Estimates, from a fitted model

# ML-estimated thermal conductivity [W/(m K)]; ML-estimated Young modulus [GPa]
TaGeRh, 6.6 250
Ta1.98P0.02N0.86, 20.3 380
AlSr8Sb5O6, 1.13 68
AlKTe2 [I4/mcm, tetragonal], 1.18 31
Dy2Se2O9, 4.56 110
SnS0.9Se1.1, 4.04 49
NbP12Pd2, 5.2 170
S3Pb [P-421m], 1.32 41